Surrogate-model predictions

surrogate r2SCAN+rVV10 gives Fm-3m Pd(100) on P-3m1 AgScSe2(10-14) (remark: this method failed a lab check: work of separation) an interface separation energy of 2.04 J m⁻².
surrogate r2SCAN+rVV10 gives Cmcm YSi(010) on P63/mcm Zr5Al3C(10-10) an interface separation energy of 2.04 J m⁻².
surrogate r2SCAN+rVV10 predicts that P6322 Ni3N(10-11) on Fm-3m InTe(111) has an interface separation energy of 2.47 J m⁻².
surrogate r2SCAN+rVV10 gives a Dy (10-11)/Mg2NF (101) junction (remark: this method failed a lab check: work of separation) an interface separation energy of 1.54 J m⁻².
surrogate r2SCAN+rVV10 gives Ba(110) on Ta2C(01−12) (anti-CdI2 structure) (remark: this method has passed no lab check, and failed one on pairs that react) a work of interfacial separation per unit area of 1.76 J m⁻².
surrogate r2SCAN+rVV10 predicts that Fm-3m InTe(110) on F-43m BN(110) (remark: this method failed a lab check: work of separation) has an interface separation energy of 0.38 J m⁻².
surrogate r2SCAN+rVV10 predicts that a NaF (100)/MgSc2S4 (100) junction has an interface separation energy of 0.29 J m⁻².
surrogate r2SCAN+rVV10 predicts that Fm-3m VH2(111) on Fm-3m Rb2O(111) (remark: this method failed a lab check: work of separation) has an interface separation energy of 0.36 J m⁻².
surrogate r2SCAN+rVV10 gives Fm-3m VH2(110) on Fm-3m Au(110) an interface separation energy of 2.46 J m⁻².
surrogate r2SCAN+rVV10 gives a ZrPtGe (001)/Sn (101) junction an interface separation energy of 2.3 J m⁻².
surrogate r2SCAN+rVV10 predicts that Rh (111) on a MgTiO3 (0001) substrate (remark: this method failed a lab check: a work of adhesion's change between two substrates) has a work of interfacial separation per unit area of 1.09 J m⁻².
surrogate r2SCAN+rVV10 gives a Ni3N (11-21)/Cu2ZnGeS4 (103) junction (remark: this method failed a lab check: work of separation) an interface separation energy of 1.72 J m⁻².
surrogate r2SCAN+rVV10 gives CuAu (101) on a B-ended ReB2 (0001) substrate (remark: this method has passed no lab check, and failed one on pairs that react) a work of interfacial separation per unit area of 2.05 J m⁻².
surrogate r2SCAN+rVV10 gives a BaPd (111)/PtSi (100) junction an interface separation energy of 2.18 J m⁻².
surrogate r2SCAN+rVV10 gives a Bi2TeO6 (010)/Sr3Ti2O7 (001) junction an interface separation energy of 1.45 J m⁻².
surrogate r2SCAN+rVV10 gives an InTe (100)/cubic CdSe (110) junction (remark: this method failed a lab check: work of separation) an interface separation energy of 0.4 J m⁻².
surrogate r2SCAN+rVV10 gives a V3B2 (110)/Sb2Se3 (100) junction (remark: this method failed a lab check: work of separation) an interface separation energy of 3.08 J m⁻².
surrogate r2SCAN+rVV10 predicts that a ThGe (100)/CaAg (001) junction has an interface separation energy of 1.45 J m⁻².
surrogate r2SCAN+rVV10 gives an Er (10-11)/FeAl6 (100) junction an interface separation energy of 2.9 J m⁻².
surrogate r2SCAN+rVV10 gives R-3m B13C2(0001) on Pnna BiNbO4(010) (remark: this method failed a lab check: work of separation) an interface separation energy of 1.65 J m⁻².
surrogate r2SCAN+rVV10 predicts that a RuAl (100)/PtSi (100) junction has an interface separation energy of 5.09 J m⁻².
surrogate r2SCAN+rVV10 predicts that a TaP (001)/CoAl (110) junction has an interface separation energy of 4.63 J m⁻².
surrogate r2SCAN+rVV10 gives V(110) on ZnF2(110) (rutile structure) (remark: this method failed a lab check: a work of adhesion's change between two substrates) a work of interfacial separation per unit area of 1.64 J m⁻².
surrogate r2SCAN+rVV10 predicts that a KYS2 (0001)/K2O (111) junction has an interface separation energy of 0.79 J m⁻².
surrogate r2SCAN+rVV10 predicts that an AgAlTe2 (101)/cubic ZnS (110) junction has an interface separation energy of 0.33 J m⁻².
surrogate r2SCAN+rVV10 gives a HoS (100)/MgB9N (0001) junction (remark: this method failed a lab check: work of separation) an interface separation energy of 1.52 J m⁻².
surrogate r2SCAN+rVV10 gives Ir (001) on a Ta2O5 (111) substrate (remark: this method failed a lab check: a work of adhesion's change between two substrates) a work of interfacial separation per unit area of 1.39 J m⁻².
surrogate r2SCAN+rVV10 predicts that a Sn (110)/TiAl (110) junction has an interface separation energy of 2.03 J m⁻².
surrogate r2SCAN+rVV10 predicts that P63/mmc PtSn(10-10) on 4H SiC(11-20) (remark: this method failed a lab check: work of separation) has an interface separation energy of 1.77 J m⁻².
surrogate r2SCAN+rVV10 gives C2/m Nb6C5(021) on P63/mmc Tm(10-11) an interface separation energy of 3.69 J m⁻².
surrogate r2SCAN+rVV10 gives an YNiSb (100)/ZnF2 (110) junction an interface separation energy of 1.15 J m⁻².
surrogate r2SCAN+rVV10 gives a TaB2 (10-12)/Na3Sb (0001) junction (remark: this method failed a lab check: work of separation) an interface separation energy of 1.34 J m⁻².